rhombohedral Y8NSe3S3 [No. 166] / ML-DFT (r2SCAN) / modulus of rigidity 50 GPa
(10-13)-oriented trigonal YbMg2FeH8 surface [No. 164] / ML-DFT (r2SCAN) / WF 2.84 eV
amorphous Zn75Sn18Ga7 oxide / ML-DFT (r2SCAN) (remark: a learned potential made the glass) / static relative permittivity 13.5
melt-quenched amorphous Si–Al–Nb–O (23.1 at.% Si, 7.5 at.% Al, 3.4 at.% Nb and 66 at.% O) / ML-r²SCAN+rVV10 (remark: a learned potential made the glass) / energy of formation from the elements -2.97 eV per atom
trigonal Sc2TeO6 (scandium tellurate) [No. 150], at 300 K / ML-DFT (r2SCAN) / lattice thermal conductivity without isotope scattering 7.2 W m-1 K-1
tetragonal Ga2GeSe [No. 122] / ML-r²SCAN+rVV10, quasi-harmonic to first order / r²SCAN orientation-averaged coefficient of linear thermal expansion at 300 K 8.4 ppm/°C
tetragonal K2Cu4O3 [No. 139] / ML-r²SCAN+U and HSE06 / static relative permittivity 6.51
orthorhombic Fe14CoIr [No. 65] / ML-DFT (r2SCAN) / predicted energy gap 0.00 eV
rhombohedral In7Ir9S24 [No. 146] / ML-r²SCAN+rVV10 / predicted energy gap 0.97 eV
PdPtBi2 [P-3m1] / ML-DFT (r2SCAN) / bare plasma frequency ωpl 6.69 eV
ZrSi2(010) covered by Be(0001), fit 2 / ML-r²SCAN+rVV10 (remark: this method failed a lab check) / interfacial work of separation 3.09 J/m²
a-MoZrW (atomic ratio Mo:Zr:W = 68:22:10) / ML-DFT (r2SCAN) (remark: a learned potential made the glass) / mass density 9.80 g cm⁻³
orthorhombic La3Sb4 [No. 43], lanthanum vacancy (V_La) diffusion, path: the easiest / ML-HSE06 on a learned potential's paths / activation barrier for hopping 1.56 eV
(010)-oriented orthorhombic Cs2PdP surface [No. 63] / ML-DFT (PBEsol) / WF 1.49 eV
monoclinic Gd7BiTa8O32 [No. 5] / ML-DFT (r2SCAN) / formation energy -3.40 eV per atom
R-3m PdCoO2(01-12) on Fd-3m ZnRh2O4(111) / ML-r²SCAN+rVV10 with HSE06 band edges (remark: this method failed a lab check) / Schottky barrier Φn 1.78 eV